ML estimates (not simulated directly)

Compound & Space group & Theory & Threshold energy for direct absorption of 10 per micrometer [eV] \\
\hline
monoclinic sodium hydrogen selenide (NaHSe) & Cm, no. 8 & ML-r²SCAN+rVV10 shifted to the HSE06 gap & 4.50 \\
monoclinic CeLiBrCl4 & C2/m, no. 12 & ML-r²SCAN+rVV10 shifted to the HSE06 gap & 2.45 \\
monoclinic Ag2KRbI4 & P2/m, no. 10 & ML-r²SCAN shifted to the HSE06 gap with spin–orbit coupling & 4.38 \\
C26H36TiF2O14 & P-1 & ML-r²SCAN+rVV10 shifted to the HSE06 gap & 3.65 \\
tetragonal Co5Ti4As5 & I-4, no. 82 & ML-r²SCAN shifted to the HSE06 gap & 2.22 \\
triclinic C12H5Br5 & P-1, no. 2 & ML-r²SCAN+rVV10 shifted to the HSE06 gap & 4.13 \\
C16H10HgAs4S4 & C2 & ML-r²SCAN+rVV10 shifted to the HSE06 gap & 3.52 \\
monoclinic HgBa2SbP & P21/m, no. 11 & ML-r²SCAN+rVV10 shifted to the HSE06 gap & 1.58 \\
Cd2SnGeAs4 & I-4 & ML-r²SCAN+rVV10 shifted to the HSE06 gap & 1.72 \\
monoclinic GaAgTeS & P21, no. 4 & ML-r²SCAN+rVV10 shifted to the HSE06 gap & 2.74 \\
Cs2Al5Bi3S14 & C2 & ML-r²SCAN+rVV10 shifted to the HSE06 gap & 3.53 \\
trigonal AgTl3NaKF9 & P-3m1, no. 164 & ML-r²SCAN shifted to the HSE06 gap & 2.57 \\